Approximate values from a learned model for possibly hypothetical materials (not calculations):

Calculations on Si9H12O4 (P-1) with ML-r2SCAN+rVV10 yield a splitting of the top two valence bands of 0.152 eV. Calculations on Ga$_{7}$La$_{2}$As (P$\bar{4}$m2, #115) with ML-DFT-r2SCAN yield an ε$_{2}$ at 0.75 eV excluding the intraband (Drude) term of 61.